Approximate values: calculated results with some random noise added.

The valence band discontinuity ΔEv (positive if higher in the first layer) for Al0.3125Ga0.6875P/Al0.125Ga0.875P, strained to Al0.125Ga0.875P (110), according to approximate HSE06 + spin-orbit coupling, is 0.0 eV.
Approximate r²SCAN+rVV10 with HSE06 band edges | Pnma NiGe(001) on P63mc GaN(11-20) (remark: this method failed a lab check: a barrier's change between two metals on one substrate) | n-SBH | about 1.63 eV
For Bi in place of N at the interface of AlN on GaN(0001) (2.85×10¹⁴ per cm²), the solute energy within AlN referenced to that within GaN at the approximate DFT-HSE06 level of theory is 1.86 eV.
Property: segregation energy from bulk In0.5Ga0.5P; system: Sc substituting for Al, Ga or In at the In0.5Al0.5P/In0.5Ga0.5P(001) interface (1.55×10¹⁴ per cm²); approximate DFT-r2SCAN value: about -0.01 eV.
Our approximate r²SCAN with HSE06 band edges estimate of the n-SBH for a Nb3Ir contact to ZnO(10-10) (remark: this method failed its lab check) is about -0.1 eV.
In approximate DFT-r2SCAN, the relative energy E_rel on an interior Si lattice site (main interface site taken as zero) associated with the Si0.5Ge0.5/Si(110) heterostructure with an interfacial Ge or Si atom replaced by Al (1.19×10¹⁴ per cm²) (remark: the alloy is an ordered stand-in) is 0.39 eV.
In this work, the conduction band discontinuity ΔEc (positive if higher in the second layer) for Sr0.5Pb0.5HfO3/BaZr0.25Ti0.75O3 on Sr0.5Pb0.5HfO3(001) (remark: this method failed a lab check: barrier for electrons) at the approximate dielectric-dependent hybrid + spin-orbit coupling level is about -1.46 eV.
If approximate r²SCAN+rVV10 with HSE06 band edges is used for C2/m MgV2O6(001) with a Fm-3m LaMg3(111) overlayer (remark: this method failed a lab check: a barrier's change between two metals on one substrate), the resulting p-SBH is about 3.4 eV.
Approximate DFT-r2SCAN predicts the association energy (> 0 is attractive) for Mg_Al[1-] + Va_La[3-] -> (Mg_Al-Va_La)[4-] for the (Mg_Al–Va_La) defect complex in rhombohedral perovskite AlLaO3 to be -0.1 eV.
The migration barrier within the (0 0 1) plane that approximate DFT-HSE06 assigns to interstitial nickel (Ni_i) diffusion in rhombohedral LiO3Ta (net charge 0) is about 0.73 eV.
With exchange and correlation described by approximate DFT-HSE06, the segregation energy from bulk In0.5Al0.5P for Zn substituting for Al, Ga or In at the In0.5Al0.5P/In0.5Ga0.5P(001) interface (1.55×10¹⁴ per cm²) is about -0.13 eV.
The value we adopt for the approximate r²SCAN+rVV10 with HSE06 band edges valence band discontinuity ΔEv (positive if higher in the film) of a film of R-3m LiRhO2(10-14) on P-4m2 InGaAs2(001) [zincblende (100)] is about -1.2 eV.
Approximate r²SCAN+rVV10 with HSE06 band edges puts the valence band discontinuity ΔEv (positive if higher in the film) for a film of P63mc GaN(11-20) on Fd-3m CoAl2O4(111) at about -0.14 eV.
As for the crystalline Ir3Ag/HfSiO4 interface, with 2 interfacial O atoms per nm² (remark: a learned potential made the glass), the unrelaxed W_sep with approximate DFT-r2SCAN comes out at about 1.69 J m-2.
Approximate HSE06 + spin-orbit coupling predicts the conduction band discontinuity ΔEc (positive if higher in the second layer) for In0.125Al0.0625Ga0.8125As0.125Sb0.875/In0.375Al0.625As0.1875Sb0.8125, strained to InP0.8125Sb0.1875 (110) to be about 0.1 eV.
